zirconium(II) iodide (R-3m) was studied in ML-r2SCAN+rVV10, where its effective mass of holes equals 1.09 m_e.